Formula  Symmetry  System  Theory  Defect formation energy [eV]
Sr4As2S  I4/mmm  v_Sr (q = 0), Sr-rich  ML-DFT (r2SCAN)  3.42
SrSbTe3  R-3  neutral Te vacancy, Te-rich  ML-r2SCAN+rVV10  1.04
Ba2SnTiO6 (barium tin titanium oxide)  P2_1/c  v_O (q = 0), O-rich  ML-DFT (r2SCAN)  4.67
Ga3SiCN3  Pm  v_N (q = 0), N-rich  ML-r2SCANh  4.45
Hf3Ni7  P-1  neutral Ni vacancy, Ni-rich  ML-DFT (r2SCAN)  1.45
FeGeC2  P4/mmm  v_C (q = 0), C-rich  ML-DFT (r2SCAN)  -0.68
Cu2MnTe3 (copper manganese telluride)  Imm2  v_Te (q = 0), Te-rich  ML-DFT (r2SCAN)  1.93
Se8Rh2Sc3  C2/m  v_Sc (q = 0), Sc-rich  ML-DFT (r2SCAN)  6.31
KSr7Ir4Nb4O24  P1  v_O (q = 0), O-rich  ML-DFT (r2SCAN)  4.15
Sr2BiTaO6  C2/m  neutral O vacancy, O-rich  ML-DFT (r2SCAN)  4.69
Ba2Ag2NiO2S2  I4/mmm  v_Ni (q = 0), Ni-rich  ML-DFT (r2SCAN)  1.67
YGa2Co7Rh2  P-3m1  neutral Y vacancy, Y-rich  ML-DFT (r2SCAN)  3.55
LaAlSe (lanthanum aluminum selenide)  P4/nmm  v_Se (q = 0), Se-rich  ML-r2SCAN+rVV10  4.13
InPSe2S2  P-1  neutral S vacancy, S-rich  ML-r2SCAN+rVV10  1.52
CoAl5Te3O18  C2/m  v_O (q = 0), O-rich  ML-DFT (r2SCAN)  2.57
Y2Cr3O12 (yttrium chromium oxide)  C2/c  v_O (q = 0), O-rich  ML-DFT (r2SCAN)  2.62
CdP2  I4122  neutral P vacancy, P-rich  ML-r2SCAN+rVV10  2.17
Mg2Sc7AgSn2  P21/m  neutral Sc vacancy, Sc-rich  ML-DFT (r2SCAN)  1.10
Zr3B3N  Cmcm  neutral N vacancy, N-rich  ML-DFT (r2SCAN)  3.79
Cu2CoSe3 (copper cobalt selenide)  Pmmn  v_Se (q = 0), Se-rich  ML-DFT (r2SCAN)  1.74
Ta-Ni-Pd compound Ta2Ni3Pd3  P4mm  v_Ni (q = 0), Ni-rich  ML-DFT (r2SCAN)  1.72
HgC6 (mercury carbide)  P6/mmm  v_C (q = 0), C-rich  ML-DFT (r2SCAN)  3.39
SrBiTe2As2Se12  C2/m  v_Se (q = 0), Se-rich  ML-DFT (r2SCAN)  0.11
ZrTiCu2  Fm-3m  neutral Ti vacancy, Ti-rich  ML-DFT (r2SCAN)  1.56